According to ML-DFT-HSE06, Au on Co's site in MgCoCrS4 in Imma (remark: further charges may be stable) has a (0/-) acceptor level above the valence band of 1.2 eV.
According to ML-r2SCAN+rVV10, amorphous Ta36Ti24Bi21Zr19 oxide (remark: a learned potential made the glass) has a Young's modulus of elasticity of 94 GPa.
According to ML-r2SCANh, Hf2O(AsO4)2 in Cmce has a ΔH_f of -2.5 eV atom⁻¹.
According to ML-r2SCAN+rVV10, KYSiSe4 in P2_1 has an electron band mass of 1.2 m_0.
At the ML-DFT-r2SCAN level, a dilute V solute in In in I4/mmm shows a solution energy relative to the elemental solute of 0.8 eV.
At the ML-DFT-r2SCAN level, K2BeS2 in Ibam shows a ΔH_f of -1.3 eV atom⁻¹.
At the ML-HSE06 with spin–orbit coupling level, the interface of Cd0.5Mg0.5Te with Cd0.25Mg0.75Te, (110) orientation, at the in-plane lattice constant of CdTe (remark: this method failed a lab check) shows a conduction band offset of the second layer with respect to the first layer of 0.2 eV.
According to ML-DD-RSH-CAM, a boron atom occupying a manganese lattice site (B_Mn) in Sm3MnAlS7 in P6_3 (remark: further charges may be stable; 4f levels left out) has a (0/-) acceptor level above the valence band of 2.5 eV.
At the ML-DFT-r2SCAN level, Y2Mg6Ti6Zn4Pd (112) in P-4m2 shows a surface formation energy of 1.4 J/m².
According to ML-r2SCAN+rVV10, a neutral Cu vacancy in MnCuP in P-62m (Cu-rich) has a defect formation enthalpy ΔH_f of 0.1 eV.
At the ML-r2SCAN+rVV10 level, ordered AlSb0.8P0.2 in C2 shows a predicted band-gap energy of 1.4 eV.
According to ML-DFT-r2SCAN, CuRuF6 in P-1 (T/K = 300) has a monoisotopic lattice thermal conductivity of 5 W/m·K.
At the ML-r2SCAN+rVV10 level, LiCdAlF6 in P-6c2 shows a shear modulus G of 35 GPa.
At the ML-r2SCAN+rVV10 with HSE06 band edges level, Na2S (111) on a BaSiF6 (11-20) substrate shows a valence band offset of the film with respect to the substrate of 5.2 eV.
At the ML-DFT-r2SCAN level, Cd2ZnBaF8 in Cmmm shows an electron band mass of 0.5 m_0.
According to ML-DFT-r2SCAN, Co2VIn in P4/mmm has a plasma frequency of 2.9 eV.
According to ML-r2SCAN+rVV10, Cd6Ca(SH)S6Cl in P1 has a predicted band-gap energy of 2.0 eV.
At the ML-DFT-HSE06 level, BaCuAlP2 in Cmme (remark: without LO-TO splitting) shows an ω_max(Γ) of 433 cm⁻¹.
According to ML-DFT-r2SCAN, Ti7O6N3 in Immm has a ΔH_f of -2.7 eV atom⁻¹.
At the ML-r2SCAN+rVV10 with HSE06 band edges level, a monoclinic MoO2 (10-1) contact on CaMg2Bi2 (0001) (remark: this method failed a lab check) shows a Schottky barrier height for electrons of 1.2 eV.
At the ML-DFT-r2SCAN level, an AuRh gate on amorphous HfO2 (remark: a learned potential made the glass; this method failed a lab check) shows an effective work function (EWF) of 4.9 eV.
According to ML-DFT-r2SCAN, amorphous As76Al24 oxynitride with 28% N (remark: a learned potential made the glass) has an energy of formation of -1.7 eV atom⁻¹.
At the ML-DFT-r2SCAN level, AgCdZn2(BO3)2F in P-31c shows an ε(0) of 9.
At the ML-DFT (LDA) level, Li2Hf3N4 in P6_3/mmc shows an incompressibility of 203 GPa.